Estimated by a model fitted to DFT

Pm-3m ScAl3(111) on Fd-3m YNi2(111)
functional: ML-r2SCAN+rVV10
work of separation: 2.87 J m-2

TiH2(101) (I4/mmm) on a BaPd(111) (Cmcm) substrate
functional: ML-r2SCAN+rVV10
work of separation: 1.27 J m-2

W(111) (Im-3m) on an Ag3Sn(100) (Pmmn) substrate
functional: ML-r2SCAN+rVV10
work of separation: 3.07 J m-2

CaO2(001) (I4/mmm) on a SrF2(110) (Fm-3m) substrate
functional: ML-r2SCAN+rVV10
work of separation: 0.58 J m-2

YSe(100) (Fm-3m) on a ZrSiO4(110) (I41/amd) substrate
functional: ML-r2SCAN+rVV10
remark: this method failed a lab check: work of separation
work of separation: 0.85 J m-2

Nb3S4(11-20) (P63/m) on a Co2FeAl(111) (Fm-3m) substrate
functional: ML-r2SCAN+rVV10
work of separation: 2.2 J m-2

Y4C5(110) (Pbam) on a CeO2(111) (Fm-3m) substrate
functional: ML-r2SCAN+rVV10
remark: this method failed a lab check: work of separation
work of separation: 2.41 J m-2

CsCl(110) (Pm-3m) on a CdP2(100) (Pna21) substrate
functional: ML-r2SCAN+rVV10
work of separation: 0.33 J m-2